Output of a DFT surrogate (not first-principles results):

Zr (P63/mmc), (10-11) surface; ML-r2SCAN; work function Φ 3.8 eV
trigonal YSrAu<sub>2</sub>Bi<sub>2</sub>(0001) (P-3m1, no. 164); ML-r²SCAN+rVV10; work function Φ 2.4 eV
cubic strontium digallide (SrGa<sub>2</sub>) (Fd-3m, no. 227), (111) surface plane; ML-r2SCAN; work function Φ 2.3 eV
Co5AlSi2 (Immm), (100) surface; ML-r2SCAN; work function Φ 4.8 eV
orthorhombic Au<sub>8</sub>Sn(103) (Immm, no. 71); ML-r2SCAN; work function Φ 4.9 eV
tetragonal La<sub>2</sub>Mn<sub>3</sub>(110) (I4/mmm, no. 139); ML-r2SCAN; work function Φ 3.0 eV
tetragonal BaNb<sub>2</sub>P<sub>2</sub>(116) (I4/mmm, no. 139); ML-r2SCAN; work function Φ 3.1 eV
orthorhombic TiCuZn<sub>2</sub>(021) (Pmmn, no. 59); ML-r2SCAN; work function Φ 4.3 eV
tetragonal In<sub>2</sub>Ni<sub>2</sub>Ge<sub>5</sub>Se<sub>9</sub>(116) (I4/mmm, no. 139); ML-r²SCAN+rVV10; work function Φ 4.7 eV
hexagonal YPdAl(11-21) (P-62m, no. 189); ML-r2SCAN; work function Φ 3.7 eV
orthorhombic NiWP<sub>3</sub>(111) (Cmcm, no. 63); ML-r2SCAN; work function Φ 4.9 eV
Ba2FeGaSnO3 (P4/nmm), (100) surface; ML-r2SCAN; work function Φ 2.7 eV